Formula	Theory	Unrelaxed work of separation W_sep [J/m2]
Ag (110)/1L-HfS2 junction	ML-r²SCAN+rVV10	0.8
monolayer BiOBr on Pt3Sn(111)	ML-r²SCAN+rVV10	0.3
Co (0001)/1L-HfS2 junction	ML-r²SCAN+rVV10	1.2
VS2/1L-MoSe2 junction	ML-r²SCAN+rVV10	0.4